A fitted model's guesses for materials that may not exist (not simulated directly):

Calculations on a Cl-for-O substitution (Cl_O) in Bi2MgO5 (Pbca, #61) with an ML model of the study of a defect (r²SCAN, against HSE06's band edges, with one trapped carrier's self-interaction removed) (remark: further charges may be stable) yield an energy of formation of the defect with the Fermi energy at the gap centre, in the growth limit that favours it of 1.70 eV.